Machine-learning estimates, not calculations

- TiTe2(0001) on top of cubic BN(110): ML-predicted r2SCAN+rVV10 (remark: this method failed a lab check: work of separation) interfacial work of separation 0.3 J m⁻²
- Ni3Se2(10-11) on top of Cu(111): ML-predicted r2SCAN+rVV10 interfacial work of separation 1.9 J m⁻²
- Ce(001)/rock salt-structured ZrN(110) interface: ML-predicted r2SCAN+rVV10 (remark: this method has passed no lab check, and failed one on pairs that react) interfacial work of separation 2.9 J m⁻²
- Ti(0001)/HfO2(100) (polar orthorhombic hafnia type) interface: ML-predicted r2SCAN+rVV10 (remark: this method failed a lab check: a work of adhesion's change between two substrates) interfacial work of separation 3.1 J m⁻²
- ScNi2(110) on top of Mo3Si(110): ML-predicted r2SCAN+rVV10 interfacial work of separation 5.8 J m⁻²
- CuAl2(110) on top of Sr4As2O(101): ML-predicted r2SCAN+rVV10 (remark: this method failed a lab check: work of separation) interfacial work of separation 1.2 J m⁻²
- Pm-3m HfRu(100) on Fm-3m Rh(100): ML-predicted r2SCAN+rVV10 interfacial work of separation 5.9 J m⁻²
- Ni(110) on top of Ag2BaSnS4(001): ML-predicted r2SCAN+rVV10 (remark: this method failed a lab check: work of separation) interfacial work of separation 2.4 J m⁻²
- MgRh2O4(110) on top of CuGaO2(01-12): ML-predicted r2SCAN+rVV10 interfacial work of separation 1.6 J m⁻²
- NbBO4(100) on top of Ba4Ta2O9(0001): ML-predicted r2SCAN+rVV10 interfacial work of separation 0.6 J m⁻²
- VIr3(110) on top of In(001): ML-predicted r2SCAN+rVV10 interfacial work of separation 3.5 J m⁻²
- NiAl(110) on Co-ended CoSi(111) (FeSi structure): ML-predicted r2SCAN+rVV10 (remark: this method has passed no lab check, and failed one on pairs that react) interfacial work of separation 3 J m⁻²
- Ba(110)/scheelite-structured LiYF4(101) interface: ML-predicted r2SCAN+rVV10 (remark: this method failed a lab check: a work of adhesion's change between two substrates) interfacial work of separation 0.5 J m⁻²
- MoB(001) on top of Ti9Se2(010): ML-predicted r2SCAN+rVV10 interfacial work of separation 3.1 J m⁻²
- Co2AlSi2(01-11) on top of NaLuS2(10-14): ML-predicted r2SCAN+rVV10 (remark: this method failed a lab check: work of separation) interfacial work of separation 0.8 J m⁻²
- Pd(111)/fluorite-structured CoSi2(111) interface: ML-predicted r2SCAN+rVV10 (remark: this method has passed no lab check, and failed one on pairs that react) interfacial work of separation 4.3 J m⁻²